Machine-learning estimates, not calculations

estimated HSE06 run on 4H-carborundum, complex of Si-site Ag and C-site Sb finished: E_bind (> 0 is attractive) for (Ag_Si-Sb_C)^{2-} from Ag_Si^{3-} + Sb_C^{+} = 1.82 eV
ML-estimated r2SCAN run on ordered zinc-blende InGaAs2 (P-4m2, tetragonal), Se_i migration, charge state -2 finished: migration barrier = 0.82 eV
estimated HSE06 run on elemental silicon, complex of interstitial Cr and interstitial Cr finished: E_bind (> 0 is attractive) for (Cr_i-Cr_i)^{2+} from Cr_i^{+} + Cr_i^{+} = 0.21 eV
estimated HSE06 run on zinc-blende GaAs (F-43m), F on As's site next to Ga on As's site (remark: shallow levels aren't counted) finished: trap level E_t − E_v (+/0) = 0.24 eV
ML-predicted r2SCAN run on Cu2O (Pn-3m), C migration by the interstitial mechanism, cuprite, charge +2 finished: migration barrier = 0.99 eV
ML-predicted HSE06 run on α-aluminum(III) oxide (R-3c, rhombohedral), complex of Al-site Zn and interstitial Ni finished: E_bind (> 0 is attractive) for (Zn_Al-Ni_i)^{0} from Zn_Al^{-} + Ni_i^{+} = 0.76 eV
estimated HSE06 run on monoclinic HfO2 (P21/c), In on Hf's site next to Nb on Hf's site finished: E_bind (> 0 is attractive) for neutral defects = 3.52 eV
surrogate HSE06 run on diamond-cubic Ge (Fd-3m), As on Ge's site next to interstitial K (remark: shallow levels aren't counted) finished: trap depth E_c − E_t (2+/0) = 0.19 eV
surrogate HSE06 run on orthorhombic yttrium(III) fluoride (Pnma, orthorhombic), Cu_i migration, charge state +1 finished: migration barrier = 1.05 eV
ML-HSE06 run on wurtzite ZnO (P63mc), Ti on Zn's site next to Zn on O's site finished: E_bind (> 0 is attractive) for (Ti_Zn-Zn_O)^{0} from Ti_Zn^{+} + Zn_O^{0} + e⁻ = 1.01 eV
estimated HSE06 run on diamond (carbon), complex of Be at a substitutional site and interstitial N finished: E_bind (> 0 is attractive) for (Be_C-N_i)^{+} from Be_C^{0} + N_i^{+} = 4.96 eV
estimated HSE06 run on 2H-tungsten(IV) selenide, complex of W-site Al and Se-site Cl finished: E_bind (> 0 is attractive) for neutral defects = 2.18 eV
ML-r2SCAN run on WC-type tantalum(III) nitride (P-6m2, hexagonal), V_N-mediated Ni_N diffusion finished: migration barrier = 4.77 eV
ML-HSE06 run on rutile germanium(IV) oxide, complex of O-site S and a Ge monovacancy finished: E_bind (> 0 is attractive) for (S_O-V_Ge)^{4+} from S_O^{4+} + V_Ge^{0} = 7.33 eV
ML-HSE06 run on monoclinic ZrO2 (P21/c), In on Zr's site next to interstitial Cr finished: E_bind (> 0 is attractive) for (In_Zr-Cr_i)^{-} from In_Zr^{-} + Cr_i^{0} = 0.26 eV
ML-estimated HSE06 run on bixbyite scandium sesquioxide (Ia-3, cubic), F_i migration, charge state +1 finished: migration barrier = 2.72 eV
estimated HSE06 run on gallium mononitride, complex of Ga-site Li and Ga-site Ti finished: E_bind (> 0 is attractive) for neutral defects = 3.07 eV
surrogate r2SCAN run on rhombohedral lanthanum aluminium oxide (R-3c, rhombohedral), Se_i migration, charge state +2 finished: migration barrier = 1.66 eV
estimated HSE06 run on cubic diindium trioxide, complex of O-site I and interstitial F (remark: shallow levels aren't counted) finished: trap level E_t − E_v (2+/0) = 1.05 eV
surrogate HSE06 run on h-boron nitride, complex of B-site W and B-site W (remark: shallow levels aren't counted) finished: trap level E_t − E_v (0/-) = 4.6 eV
ML-HSE06 run on tetragonal SrTiO3 (I4/mcm), Fe on Ti's site next to Nb on Sr's site (remark: shallow levels aren't counted) finished: trap level E_t − E_v (0/-) = 3.05 eV
ML-predicted HSE06 run on anatase (titanium(IV) oxide), complex of Ti-site As and O-site S finished: E_bind (> 0 is attractive) for (As_Ti-S_O)^{+} from As_Ti^{+} + S_O^{0} = 0.68 eV
ML-predicted HSE06 run on zinc-blende ZnS (F-43m), Al on Zn's site next to B on Zn's site (remark: shallow levels aren't counted) finished: trap level E_t − E_v (2+/0) = 2.7 eV
surrogate HSE06 run on zinc-blende GaSb (F-43m), Mg on Ga's site next to Si on Sb's site finished: E_bind (> 0 is attractive) for (Mg_Ga-Si_Sb)^{-} from Mg_Ga^{-} + Si_Sb^{-} + h⁺ = -0.04 eV